Machine-learning estimates, not calculations

film of Pr₂O₂Te(101) on CsCl(110) by estimated r²SCAN+rVV10 → work of separation (WoS) 0.42 J/m²
film of PtGe₂(110) on HoRh(111) by estimated r²SCAN+rVV10 → work of separation (WoS) 3.14 J/m²
film of LaNi₂(111) on CoSi(100) by estimated r²SCAN+rVV10 → work of separation (WoS) 2.9 J/m²
film of ThSe(100) on Si(100) by estimated r²SCAN+rVV10 (remark: this method failed a lab check: work of separation) → work of separation (WoS) 1.7 J/m²
film of Co₂Si(100) on Nb₅Te₄(110) by estimated r²SCAN+rVV10 → work of separation (WoS) 2.67 J/m²
film of NbIr(100) on MgF₂(100) by estimated r²SCAN+rVV10 (remark: this method failed a lab check: work of separation) → work of separation (WoS) 0.75 J/m²
P63/mmc Ti2GaC(0001) on P6322 BaAl2O4(10-10) by estimated r²SCAN+rVV10 (remark: this method failed a lab check: work of separation) → work of separation (WoS) 2.43 J/m²
film of PrPt₂(111) on Hf(0001) by estimated r²SCAN+rVV10 → work of separation (WoS) 3.7 J/m²
CuZn(110) deposited on X2 oxyorthosilicate-structured Y₂SiO₅(−111) by estimated r²SCAN+rVV10 (remark: this method failed a lab check: a work of adhesion's change between two substrates) → interfacial cleavage energy 0.98 J/m²
film of TaNi₃(100) on Mo₂GaC(0001) by estimated r²SCAN+rVV10 → work of separation (WoS) 5.35 J/m²
film of hexagonal Si₃N₄(10-10) on BaSiN₂(010) by estimated r²SCAN+rVV10 → work of separation (WoS) 2.32 J/m²
film of Ti₂O₃(0001) on BaZrO₃(110) by estimated r²SCAN+rVV10 (remark: this method failed a lab check: work of separation) → work of separation (WoS) 2.01 J/m²
film of HfC(100) on Cu₂ZnSnS₄(001) by estimated r²SCAN+rVV10 (remark: this method failed a lab check: work of separation) → work of separation (WoS) 1.44 J/m²
film of MoN(10-10) on c-BN(100) by estimated r²SCAN+rVV10 (remark: this method failed a lab check: work of separation) → work of separation (WoS) 2.33 J/m²
film of SrS(100) on BaF₂(110) by estimated r²SCAN+rVV10 → work of separation (WoS) 0.78 J/m²
film of NiAl(111) on SiO₂(001) [P4₁2₁2] by estimated r²SCAN+rVV10 (remark: this method failed a lab check: work of separation) → work of separation (WoS) 2.24 J/m²